crystal	space group	functional	g(E_F) [per eV per atom]
Li8NiPd3Si4 (lithium nickel palladium silicide)	P-43m, No. 215	ML-r2SCAN meta-GGA	0.311
K-Ag-Zn compound KAg9Zn2	I41/amd, No. 141	ML-r2SCAN meta-GGA	0.291